Surrogate-model predictions

compound; theory; remark; interface separation energy [J/m²]
hexagonal ZrNi3(0001)/rhombohedral RbLaSe2(0001) interface; ML-r2SCAN+rVV10; this method failed a lab check: work of separation; 0.4
hexagonal YSi2(10-10)/cubic ScAuSn(100) interface; ML-r2SCAN+rVV10; this method failed a lab check: work of separation; 1.9